Estimates from a network trained on simulations for real and hypothetical materials

Co on Si(111), with segregated Pt by ML-DFT-r2SCAN => interface energy 0.02 J/m²
orthorhombic barium zinc antimonide (Ba2ZnSb2) [Cmc21], T = 300 K by ML-r2SCAN+rVV10 => isotopically pure lattice thermal conductivity 1.11 W/(m K)
tetragonal Ca5PdAl2 intermetallic [I4/mcm] by ML-DFT-r2SCAN => energy of formation -0.32 eV/atom
Sr0.5Pb0.5Sn0.75Ti0.25O3/SrZrO3 interface, (001) orientation, at the in-plane lattice constant of Sr0.5Ca0.5HfO3 by an ML model of a dielectric-dependent hybrid with spin–orbit coupling (remark: this method failed a lab check) => electron barrier from the first layer into the second 0.94 eV
monolayer SnSe2 on TiN(100) by ML-r2SCAN+rVV10 with HSE06 band edges (remark: this method failed a lab check) => electron barrier 0.01 eV
Pnma Ru4Si3(001) on P41212 SiO2(001) by ML-r2SCAN+rVV10 (remark: this method failed a lab check) => work of separation 2.01 J/m²
HfNi2Si2 on Si(111) by ML-r2SCAN with HSE06 band edges (remark: this method failed a lab check) => electron barrier 0.52 eV
rhombohedral strontium chromium tin arsenide (SrCrSnAs2) [R3m] by ML-DFT-r2SCAN => energy of formation -0.59 eV/atom
orthorhombic sodium lithium magnesium telluride (NaLi5MgTe4) [Cmcm] by ML-DFT-HSE06 => predicted band gap 3.25 eV
cubic KSrIrWO6 [F-43m] by ML-r2SCAN+U => mean electron mass 0.73 m_e
amorphous La54Ca17Ti29 by ML-DFT-r2SCAN (remark: a learned potential made the glass; the modulus is about 15% above a fully relaxed glass's) => Young's modulus 27.7 GPa
cubic HfO2(110) covered by ZrTe(10-11) by ML-r2SCAN+rVV10 (remark: this method failed a lab check) => work of separation 2.01 J/m²
Sc3O4Br [Cmcm], O vacancy by ML-DD-RSH-CAM (remark: further charges may be stable) => transition level above valence band (0/-1) 6.43 eV
trigonal Li3PTe4 [P3] by ML-r2SCAN and r2SCAN+rVV10 => static permittivity 8.5
cubic Nb3Mo4AsN3 [Fd-3m] by ML-DFT-r2SCAN => plasma frequency 3.42 eV
MgCu2 contact on diamond(110) by ML-r2SCAN with HSE06 band edges (remark: this method failed a lab check) => electron barrier 4.15 eV